Surrogate-model predictions

estimated HSE06 run on Hf0.5Zr0.5O2 in hafnia's polar orthorhombic form, with Hf and Zr in alternate (001) planes, Li_Zr substitution beside a calcium atom occupying a hafnium site finished: fixed-charge binding energy for Ca_Hf(0) + Li_Zr(-1) → Ca_Hf–Li_Zr(-1) = 1.39 eV
ML-estimated HSE06 run on 4H-SiC, Li on Si's site next to P on Si's site finished: binding energy (positive if they attract) (Li_Si(-1) + P_Si(+1) → Li_Si–P_Si(0)) = 0.77 eV
ML-HSE06 run on C [Fd-3m], As replacing a C atom paired with substitutional Cl on the C sublattice finished: binding energy (positive if they attract) (As_C(+1) + Cl_C(+1) → As_C–Cl_C(+2)) = -0.67 eV
ML-estimated HSE06 run on diamond cubic Si, Au on Si's site next to interstitial Ni finished: binding energy (positive if they attract) (Au_Si(-1) + Ni_i(0) → Au_Si–Ni_i(-1)) = 0.71 eV